| Crystal | Theory | Interface dipole potential [eV] |
|---|---|---|
| body-centered cubic K(100)/hexagonal MoSe2(0001) junction | ML-r2SCAN+rVV10 | -2.2 |
| tetragonal CuAlS2(110)/wurtzite-stannite Cu2HgSiSe4(010) junction | ML-r2SCAN+rVV10 | 0.5 |
| Pmmm KAuO2(010) on Pnnm FeSe2(010), fit 3 | ML-r2SCAN+rVV10 | -1.8 |
| hexagonal BaNiO3(10-10)/monoclinic Nb2O5(100) junction | ML-r2SCAN+rVV10 | -2.9 |
| 3C-Ag(111)/cubic SrTiO3(100) junction | ML-r2SCAN+rVV10 | 0.6 |
| cubic CdTe(110)/NaCl-type NaI(110) junction | ML-r2SCAN+rVV10 | 0.5 |
| P-3m1 PdTe2(0001) on P-421m BaTe3(100) | ML-r2SCAN+rVV10 | 0.0 |
| InSe(0001) (P-6m2)/hexagonal perovskite Ba5Nb4O15(0001) junction | ML-r2SCAN+rVV10 | 0.5 |
| Pn-3m Cu2O(110) on P42/mnm GeO2(110) | ML-r2SCAN+rVV10 | -1.5 |
| cubic Ir(111)/tetragonal Zr3GeO8(001) junction | ML-r2SCAN+rVV10 | 0.4 |
| P63/mmc Tl(10-10) on R3m ZrCl2(0001), fit 2 | ML-r2SCAN+rVV10 | 0.0 |
| orthorhombic SrCO3(101)/cubic PbSe(100) junction | ML-r2SCAN+rVV10 | -0.7 |
| cubic Ar(100)/tetragonal TeO2(110) junction | ML-r2SCAN+rVV10 | -0.1 |
| cubic SrTiO3(100)/InSe(0001) (P63/mmc) junction | ML-r2SCAN+rVV10 | 0.2 |
| rhombohedral CuRhO2(10-14)/rhombohedral B(10-11) junction | ML-r2SCAN+rVV10 | 0.0 |
| yellow TlI(001)/cubic SrO(100) junction | ML-r2SCAN+rVV10 | 1.4 |
| P63/mmc Re(0001) on P4/nmm Bi2OS2(001) | ML-r2SCAN+rVV10 | 0.9 |
| HfO2(001) (Pbca)/cubic HfO2(111) junction | ML-r2SCAN+rVV10 | 0.5 |
| cubic CaO(100)/low-pressure Mg3BN3(10-10) junction, coincidence cell 2 | ML-r2SCAN+rVV10 | -1.0 |
| rhombohedral NaN3(01-12)/scheelite ZrGeO4(001) junction | ML-r2SCAN+rVV10 | -1.5 |
| fcc Cu(110)/orthorhombic BaZnOS(110) junction | ML-r2SCAN+rVV10 | 0.7 |
| P-3m1 Ag2BaS2(0001) on I-42m Cu2HgGeS4(110) | ML-r2SCAN+rVV10 | -0.6 |
| monoclinic BiVO4(010)/cubic BAs(110) junction | ML-r2SCAN+rVV10 | -0.2 |
| orthorhombic Ti9Se2(010)/cubic GaP(110) junction | ML-r2SCAN+rVV10 | -0.6 |
| Pnma LaFeO3(100) on Fm-3m K2S(110) | ML-r2SCAN+rVV10 | 1.4 |
| orthorhombic TiSi(110)/cubic YN(100) junction | ML-r2SCAN+rVV10 | 1.4 |
| zircon-type HfSiO4(110)/trigonal HfSe2(0001) junction | ML-r2SCAN+rVV10 | 0.2 |
| P4/nmm LaSF(001) on P63/mmc InGaO3(0001) | ML-r2SCAN+rVV10 | 0.3 |
| Cu2MgSnTe4(101) (I-42m)/orthorhombic GeS(100) junction | ML-r2SCAN+rVV10 | 0.3 |
| cubic Fe4N(100)/cubic RbH(100) junction | ML-r2SCAN+rVV10 | 3.6 |
| scheelite-type CaWO4(001)/orthorhombic CaZrO3(001) junction | ML-r2SCAN+rVV10 | 0.7 |
| orthorhombic LaGaO3(001)/orthorhombic Ca2Si(011) junction, coincidence cell 2 | ML-r2SCAN+rVV10 | 0.7 |